Calculated results with some random noise added

compound; space group; system; functional; remark; result
ordered crystalline IGZO; -; B diffusing interstitially, charge state +3; approximate DFT-HSE06; -; ΔEm ([0 1 0] direction) 1.35 eV
TiN; Fm-3m; C migration by the vacancy mechanism, rock-salt, on N's site, paired with a vacancy of N; approximate DFT-r2SCAN; -; three-dimensional migration energy 4.7 eV
zinc-blende gallium arsenide; -; vacancy-assisted diffusion of substitutional Se on As sites, charge state -2; approximate DFT-HSE06; -; three-dimensional migration energy 2.4 eV
hexagonal lanthanum oxide; -; P diffusing interstitially, charge state +5; approximate DFT-r2SCAN; The lowest form's or the saddle's largest moves, in the smaller cell and then in HSE06, add up to over 0.8 Å, so HSE06's value is less sure; ΔEm for migration in the (0 0 1) plane 2.7 eV
BN; F-43m; Br migration by the interstitial mechanism, zinc-blende, charge +1; approximate DFT-r2SCAN; -; three-dimensional migration energy 5.7 eV
CoSi2; Fm-3m; Ti migration by the vacancy mechanism, fluorite-type, on Co's site, paired with a vacancy of Co; approximate DFT-r2SCAN; -; three-dimensional migration energy 2.73 eV
LaAlO3; R-3c; Cl migration by the vacancy mechanism, rhombohedral, on O's site, paired with a vacancy of O, charge +1; approximate DFT-r2SCAN; The final single points moved r2SCAN's barrier by +0.20 eV, so it depends on the k-points, or on which electronic state a run finds; energy barrier for migration in at least the [1 1 0] direction 2.93 eV
ordered zinc-blende In0.5Ga0.5As; -; vacancy-assisted diffusion of substitutional N on As sites, charge state +1; approximate DFT-r2SCAN; -; ΔEm ([1 0 0] direction) 2.27 eV
fcc copper; -; vacancy-assisted diffusion of substitutional Al on Cu sites; approximate DFT-r2SCAN; -; three-dimensional migration energy 1.21 eV
polar orthorhombic hafnium oxide; -; vacancy-assisted diffusion of substitutional C on O sites, charge state 0; approximate DFT-r2SCAN; -; ΔEm ([0 0 1] direction) 1.53 eV
zinc-blende ZnS; -; Al diffusing interstitially, charge state +3; approximate DFT-HSE06; In r2SCAN a form with the displaced host atom further from the guest, or the host further rearranged, lies up to 0.3 eV below the lowest compact form; three-dimensional migration energy 1.36 eV
monoclinic zirconia; -; Co diffusing interstitially, charge state +2, unpaired electrons: 1; approximate DFT-r2SCAN; "If the spin changes on the way, to 3 unpaired electrons, the barrier in r2SCAN could be as low as 2.90 eV; If the spin changes on the way, to 3 unpaired electrons, the barrier in HSE06 could be as low as 2.59 eV"; ΔEm ([1 0 1] direction) 3.24 eV
Nb; Im-3m; F migration by the interstitial mechanism, bcc; approximate DFT-r2SCAN; -; three-dimensional migration energy 1.42 eV
fluorite-type calcium fluoride; -; vacancy-assisted diffusion of substitutional Mg on Ca sites, charge state -2; approximate DFT-HSE06; -; three-dimensional migration energy 1.71 eV
zircon-type ZrSiO4; -; He diffusing interstitially, charge state 0; approximate DFT-HSE06; -; ΔEm ([0 0 1] direction) 0.1 eV
SrTiO3; I4/mcm; Ru migration by the interstitial mechanism, tetragonal, charge +1, unpaired electrons: 1; approximate DFT-HSE06; "The search reached its limit of time before it had tried every likely hop, so a lower path is likelier than usual; The lowest form's or the saddle's largest moves, in the smaller cell and then in HSE06, add up to over 0.8 Å, so HSE06's value is less sure"; three-dimensional migration energy 2.51 eV
zinc-blende indium phosphide; -; Be diffusing interstitially, charge state +2; approximate DFT-r2SCAN; -; three-dimensional migration energy 1.31 eV
wurtzite aluminum nitride; -; Sb diffusing interstitially, charge state -1; approximate DFT-HSE06; r2SCAN's barrier changed by +0.52 eV from the smaller supercell to the larger, so it may not be converged in the cell's size; ΔEm for migration in the (0 0 1) plane 2.85 eV
zircon-type hafnium silicate; -; W diffusing interstitially, charge state +6; approximate DFT-HSE06; -; ΔEm ([0 0 1] direction) 1.65 eV
bulk 2H-tungsten diselenide; -; Sn diffusing interstitially, charge state +2; approximate DFT-r2SCAN; r2SCAN's barrier changed by -0.26 eV from the smaller supercell to the larger, so it may not be converged in the cell's size; ΔEm for migration in the (0 0 1) plane 1.38 eV
Y3Al5O12; Ia-3d; B migration by the interstitial mechanism, garnet, charge +3; approximate DFT-HSE06; -; three-dimensional migration energy 1.14 eV
wurtzite beryllium oxide; -; Ti diffusing interstitially, charge state +4; approximate DFT-r2SCAN; In r2SCAN another form that isn't compact lies up to 0.1 eV below the one that the barrier counts from; ΔEm for migration in the (0 0 1) plane 2.4 eV
4H-silicon carbide; -; Hf diffusing interstitially, charge state +4; approximate DFT-r2SCAN; -; ΔEm for migration in the (0 0 1) plane 2.36 eV
α-quartz silica; -; P diffusing interstitially, charge state +1; approximate DFT-r2SCAN; The lowest form's or the saddle's largest moves, in the smaller cell and then in HSE06, add up to over 0.8 Å, so HSE06's value is less sure; ΔEm ([0 0 1] direction) 1.16 eV